Estimates, from a fitted model

Columns: ML-estimated volume per atom [Å³ per atom]; ML-estimated Young modulus [GPa]; ML-estimated coefficient of thermal conductivity [W/(cm K)]; ML-estimated Debye temperature [K]
Zn3P: 18.01 94 0.0418 300
H18PdC14Cl2O2: 10.42 11.1 0.0235 240
Cs0.15In2.85Te3I: 36.5 26.8 0.00423 140
BaSb2H2F14: 14.15 27.9 0.0115 220
BaMg2As2: 26.9 84 0.0495 320
K0.95Na0.05MgF3: 12.73 112 0.060 550
BiTeS4 [Cc]: 25.1 37.8 0.0091 180
K2BiPTe0.4Se0.6O8: 15.62 57 0.0093 290
CaGe2SO6: 13.75 87 0.0260 410
Y4CrGa6Ge6: 18.73 111 0.095 290
Sb2As3Se9: 26.4 30.1 0.0084 170
KScTe2O6: 16.53 56 0.0157 280
CuKBr3: 28.3 18.4 0.0072 140
Sm8CrTe13Br [Cmc21]: 29.6 66 0.0064 190
ScPt2: 16.64 227 0.133 290
SeH6C4B1.75Ni0.25Cl4: 15.13 11.3 0.0218 200
La2Mg4PtPd: 23.1 67 0.134 230
MoPd4: 14.62 217 0.235 320
Eu21Cd4Mg18: 33.6 34.9 0.148 180
Rb2SnC6O15: 13.88 44.2 0.0154 320
KZrNb2Se10: 26.1 35.5 0.0097 180
K2Ti2Sb2O: 24.3 53 0.0179 190
RbCrCuF6: 14.23 58 0.0160 300
CsCuTe4: 35.0 26.3 0.0070 140